Predictions of a model fitted to DFT for real and hypothetical materials (not first-principles results).

Zr₀.₆₃Li₀.₂₉Ca₀.₀₈O₁.₄₈₅ glass / ML-r²SCAN with HSE06's shift (remark: a learned potential made the glass; this method failed a lab check) / predicted Tauc gap 5.25 eV
ZrMgOxNy glass (Zr:Mg = 81:19, O:N = 50:50) / ML-r²SCAN with HSE06's shift (remark: a learned potential made the glass; this method failed a lab check) / predicted Tauc gap 3.04 eV
In₀.₃₆Ga₀.₂₈Sn₀.₂₇Si₀.₀₉O₁.₆₈ glass / ML-r²SCAN with HSE06's shift (remark: a learned potential made the glass; this method failed a lab check) / predicted Tauc gap 2.60 eV
ZnTiSrOxNy glass (Zn:Ti:Sr = 67:17:16, O:N = 88:12) / ML-r²SCAN with HSE06's shift (remark: a learned potential made the glass; this method failed a lab check) / predicted Tauc gap 3.08 eV
Te₀.₄₆Ti₀.₂₈Zr₀.₂₆O₂ glass / ML-r²SCAN with HSE06's shift (remark: a learned potential made the glass; this method failed a lab check) / predicted Tauc gap 3.76 eV
As₇Sb₂₅Se₆₈ glass / ML-r²SCAN with HSE06's shift (remark: a learned potential made the glass; this method failed a lab check) / predicted Tauc gap 1.27 eV
Ge₀.₇₂Ti₀.₂₈O₂ glass / ML-r²SCAN with HSE06's shift (remark: a learned potential made the glass; this method failed a lab check) / predicted Tauc gap 4.79 eV
amorphous Si35Ga18Se47 / ML-r²SCAN with HSE06's shift (remark: a learned potential made the glass; this method failed a lab check) / predicted Tauc gap 1.60 eV
ZrMgBOxNy glass (Zr:Mg:B = 51:41:8, O:N = 67:33) / ML-r²SCAN with HSE06's shift (remark: a learned potential made the glass; this method failed a lab check) / predicted Tauc gap 3.59 eV
Ga₂₃Sb₁₅Te₆₂ glass / ML-r²SCAN with HSE06's shift (remark: a learned potential made the glass; this method failed a lab check) / predicted Tauc gap 0.82 eV
LaAlOxNy glass (La:Al = 78:22, O:N = 84:16) / ML-r²SCAN with HSE06's shift (remark: a learned potential made the glass; this method failed a lab check) / predicted Tauc gap 3.48 eV
Nb₆₄S₈Sb₂₈ glass / ML-r²SCAN with HSE06's shift (remark: a learned potential made the glass; this method failed a lab check) / predicted Tauc gap 2.49 eV